{"formula": "Al3LiSr3P2H10", "sg": "Pnma, No. 62", "xc": "ML-r2SCAN", "reflectance below the gap": 0.128}
{"formula": "SrAgYS3", "sg": "P21/m", "xc": "ML-r2SCAN", "reflectance below the gap": 0.168}
{"formula": "CaCrP2O8", "sg": "C2/m, No. 12", "xc": "ML-HSE06", "reflectance below the gap": 0.105}
{"formula": "cesium fluoride", "sg": "Fm-3m, No. 225", "xc": "ML-r2SCAN", "reflectance below the gap": 0.0401}
{"formula": "BiSbTeSe2", "sg": "R3m", "xc": "ML-HSE06", "reflectance below the gap": 0.409}
{"formula": "PaTl2NaS4", "sg": "C2, No. 5", "xc": "ML-r2SCAN", "reflectance below the gap": 0.192}
{"formula": "Th3Al2Be3O12", "sg": "Ia-3d, No. 230", "xc": "ML-r2SCAN", "reflectance below the gap": 0.112}
{"formula": "Ge2FeScO7", "sg": "Imma, No. 74", "xc": "ML-r2SCAN+U and HSE06", "reflectance below the gap": 0.118}
{"formula": "Tl2Ce2PaS6", "sg": "C2/m", "xc": "ML-r2SCAN", "reflectance below the gap": 0.193}
{"formula": "Ga2SrTe2Se2", "sg": "Cccm, No. 66", "xc": "ML-r2SCAN and r2SCAN+rVV10", "reflectance below the gap": 0.199}
{"formula": "GaCdCuS3", "sg": "P-4, No. 81", "xc": "ML-r2SCAN and r2SCAN+rVV10", "reflectance below the gap": 0.201}
{"formula": "Pt2AgSeS2", "sg": "C2/m, No. 12", "xc": "ML-r2SCAN and r2SCAN+rVV10", "reflectance below the gap": 0.378}
{"formula": "AgCdAlS3", "sg": "Cm", "xc": "ML-r2SCAN", "reflectance below the gap": 0.159}
{"formula": "Ni2Co3Zn5Ti5O20", "sg": "Cmce, No. 64", "xc": "ML-HSE06", "reflectance below the gap": 0.131}
{"formula": "ZnYCsTe3", "sg": "Cmcm, No. 63", "xc": "ML-HSE06", "reflectance below the gap": 0.174}
{"formula": "Co4Ca4Li3CsF24", "sg": "Ima2, No. 46", "xc": "ML-HSE06", "reflectance below the gap": 0.0419}